Neural-network predictions for known or invented materials (not calculations)

## IrRe32Si31 in P-43m, (111) surface
ML-r2SCAN results
surface formation energy: 2.43 J m-2